ML estimates for materials that may not exist

Crystal	Space group	System	Theory	Remark	Result
SiTe₂(011̄1) deposited on La₂SiO₅(010)	-	-	ML-r²SCAN+rVV10 with HSE06 band edges	this method failed a lab check	electron barrier 3.59 eV
MgS/SiGe (37.5% Ge) on GaAs(110)	-	-	ML-HSE06+SOC	this method failed a lab check	electron barrier from the first layer into the second -0.60 eV
Al4SnO7	Pmn21	interstitial I	an ML model of the study of a defect (r²SCAN, against HSE06's band edges)	further charges may be stable	defect's formation energy in mid-gap, under the growth that favours it 3.52 eV
a-Sb₂₉Te₅₉Se₁₂	-	-	an ML model of a learned potential	-	density 5.91 g/cm³
KZnBr₃·2H₂O	P2₁/c, No. 14	-	ML-r2SCAN meta-GGA	-	mean electron mass 0.40 electron masses
Na₃SbSe₃ (210)	P2₁3, No. 198	from the bulk band edges	ML-r²SCAN+rVV10	-	ionization potential 4.98 eV
HfGe₂ on top of Si(111)	-	-	ML-r2SCAN meta-GGA	-	interface energy 0.72 J/m²
Ba₀.₅Sr₀.₅HfO₃/Ba₀.₅Sr₀.₅Sn₀.₂₅Ti₀.₇₅O₃ on LaScO₃(001)	-	-	an ML model of a dielectric-dependent hybrid+SOC	this method failed a lab check	hole barrier from the first layer into the second -0.60 eV
La₅Si₃ on top of AlAs(001)	-	-	ML-r²SCAN with HSE06 band edges	this method failed a lab check	electron barrier 0.44 eV
ScVO₄(101)/CaMg₂As₂(0001) interface	-	-	ML-r²SCAN+rVV10 with HSE06 band edges	-	valence offset (film less substrate) -3.94 eV
MgBa₃O₄	Pmc2₁, No. 26	-	ML-r²SCAN+rVV10	-	mean electron mass 0.72 electron masses
WFeB4	P-6m2	-	ML-r2SCAN meta-GGA	-	plasma frequency 2.74 eV